| formula | functional | remark | valence band offset E_v(In0.3125Ga0.6875Sb) − E_v(In0.0625Al0.9375As0.75P0.25) [eV] |
|---|---|---|---|
| InxGa1−xSb (x = 0.3125)–In0.0625Al0.9375As0.75P0.25 heterointerface, strained to InP (001) | ML-HSE06 with spin–orbit coupling | this method failed a lab check | 1.4 |